Estimates, from a fitted model

# ML-estimated atomic volume [Å³ per atom]; ML-estimated hardness [GPa]; ML-estimated Debye temperature [K]; ML-estimated bulk modulus [gigapascals]
Ag2CaZrSn2O7F2 (P21/c): 13.42 5.4 359 120
Y6Mn4Ni13: 15.75 5.6 308 110
Mg5AgH8IN2: 13.46 2.75 353 36
ZnAgAsO4 (P21/c): 14.38 3.09 251 62
ZrSmSb: 25.6 4.13 234 78
FeBrO: 18.41 3.24 234 33
LaLuS3: 23.5 2.92 274 77
Na3H11As2Pd2O8N2 (P-1): 10.81 1.61 304 27
Ti5GaSn3: 18.22 6.1 377 120
La2CuTe2S2O14: 14.11 3.98 325 52
Li5O6Tc: 8.70 4.49 566 80
NbO2Br2: 22.3 2.67 212 27
CuH12Br2N4O4: 10.27 1.00 273 17
CuCr0.79Sn1.21S4: 19.22 3.27 296 73
FeP2H7CNCl8: 16.85 1.30 221 15
La3Ga4Br: 24.6 3.58 271 67
B6Co7: 8.00 14.9 707 290
CaZnP2O7: 11.61 5.7 487 79
AlInLa2Se5: 26.7 2.58 212 48
Cs3B7S12: 23.8 2.50 218 16
CClS: 21.3 0.83 186 9
Mn2.43Fe0.47Ca0.1104Ba0.0096Ga1.98Si3O12: 10.31 11.6 620 170
sodium yttrium pyrophosphate: 13.23 5.4 458 63
Rb5GaSb2: 42.6 0.82 133 15
Yb3Ga5B2: 17.57 5.2 269 90
RbLiV4H4O11: 11.51 5.4 398 48
TlSn3S3O (C2/c): 24.6 1.11 172 23
ZrNH: 10.33 11.8 587 160
Rb2Cd3Si3O10: 14.62 5.1 357 75
GeH6O3F3: 9.43 1.19 329 20
HfH4N4O10: 11.49 1.06 260 19
LaSiAsS2: 23.6 3.38 274 54